Estimated by a model fitted to DFT

{"formula": "cubic CoSi(110) on top of cubic Cr(100)", "xc": "ML-estimated r2SCAN+rVV10", "work of separation [J m-2]": 3.73}